Estimates, from a fitted model

ML-estimated highest optical phonon frequency [cm^-1]:
FeLa3S6 | 357
Dy2Sn2S7 (#227) | 358
La0.72Nd0.24FeO3 | 674
ZnMn(PO4)(OH) | 2310
LiC2 (#15) | 1948
Cl2O5 | 1194
Zn4GeAs4 | 273
Cr2RuO6 | 751
AlCo4CuS8 | 443
K2TaTe2HO6 | 1311
Fe2.1573Ga0.2397Mn0.588O4 | 671
HoO2 | 786
RbBi2Cl7 | 275
GaGeS | 366
F24Sc2Si3Zn3 | 760
NaLi2FeF6 | 630
Rb25Bi3S18 | 265
ErSi3 (I4/mmm) | 380
BaCdTe2 (#62) | 154
Hg0.85Mg0.15O | 646
Tm2Pb2O7 | 686
BaY2ZnS5 | 375
Cs2HFe(LiAs)6 | 697
KN8 (#70) | 2182
OI2 (I41/acd) | 567
MnBe4Si2Ni2O12 | 1109
CeSb12Ir4 | 221
FePH2O5 | 2978
CaZr2O5 (#63) | 755
Cs2NaSm(CY)6 | 600
CeBr | 121
Rb0.4Na0.6F | 272